Surrogate-model predictions

formula & space group & case & theory & result \\
\hline
wurtzite GaN & P63mc & Sb on Ga's site next to Sc on Ga's site & ML-estimated HSE06 & association energy (Fermi level in the middle of the gap, positive means attraction) 0.04 eV \\
monoclinic HfO2 & P21/c & interstitial Cu next to interstitial N & ML-predicted HSE06 & association energy ($\mathrm{Cu_{i}}^{2+}$ + $\mathrm{N_{i}}^{3+}$ → ($\mathrm{Cu_{i}}$-$\mathrm{N_{i}}$)$^{5+}$, positive means attraction) -0.95 eV \\
α-Al$_2$O$_3$ & - & $\mathrm{S_{O}}$-$\mathrm{H_{i}}$ pair & ML-HSE06 & association energy (Fermi level at the valence band maximum, positive means attraction) -0.99 eV \\
4H-SiC & P6$_3$mc & $\mathrm{F_{C}}$-$\mathrm{Zn_{Si}}$ pair & ML-predicted HSE06 & association energy (neutral pair from neutral constituents, positive means attraction) 5.72 eV \\